Estimates for ideal, clean interfaces

With ML-estimated r2SCAN+rVV10, we obtain for Cc Cu2SiS3(010) on C2/c LiTa3O8(110) a work of separation W_sep of 0.68 J m⁻².
Calculations on Pnma ThS2(001) on Cmc21 K2Se3(110) with ML-estimated r2SCAN+rVV10 yield a work of separation W_sep of 0.83 J m⁻².
Calculations on Fm-3m Co2MnSn(100) on P213 CoSi(110) with ML-estimated r2SCAN+rVV10 yield a work of separation W_sep of 4.19 J m⁻².
With ML-estimated r2SCAN+rVV10, we obtain for monoclinic ZrTe3 (001) on top of tetragonal Ba3In2O6 (001) (remark: this method failed a lab check: work of separation) a work of separation W_sep of 0.35 J m⁻².